Rough figures, taken from calculations and perturbed at random

crystal  symmetry  case  functional  remark  result
monoclinic ZrO2  P2_1/c, monoclinic  nearest-neighbor H(i)–Cl(O) pair  approximate HSE06  the host may rearrange around Cl_O(+3)  association energy (Fermi level at the host's own trapped hole's level, energy released on pairing) -0.37 eV
sapphire (Al2O3)  -  nearest-neighbor O(i)–Cl(O) pair  approximate HSE06  -  (+2/+1) double donor level above the valence band 0.47 eV
4H-SiC  -  nearest-neighbor Mg(Si)–Cl(C) pair  approximate HSE06  at or just beyond a band edge in HSE06  (+2/+1) double donor level above the valence band 0.25 eV
wurtzite GaN  P6_3mc, hexagonal  nearest-neighbor Li(Ga)–B(Ga) pair  approximate HSE06  -  association energy ((B(Ga)-Li(Ga))× formed from B(Ga)× + Li(Ga)×, energy released on pairing) 0.11 eV
beta-Ga2O3  C2/m, monoclinic  Ti(Ga)  approximate HSE06  -  (+1/0) donor level above the valence band 3.68 eV
monoclinic HfO2  P21/c  Ca on Hf's site next to N on O's site  approximate HSE06  -  association energy ((Ca(Hf)-N(O))•• formed from Ca(Hf)′′ + N(O)••••, energy released on pairing) 2.52 eV
α-quartz SiO2  -  nearest-neighbor V(O)–Al(Si) pair  approximate HSE06  -  association energy (E_F at midgap, energy released on pairing) -0.18 eV
ZrHfO4  Pc, monoclinic  nearest-neighbor Y(Hf)–Sc(Hf) pair, long-range-ordered alloy  approximate HSE06  the host may rearrange around Sc_Hf–Y_Hf(+2); the host may rearrange around Sc_Hf(+1); the host may rearrange around Y_Hf(+1)  association energy ((Sc(Hf)-Y(Hf))•• formed from Sc(Hf)• + Y(Hf)•, energy released on pairing) 0.67 eV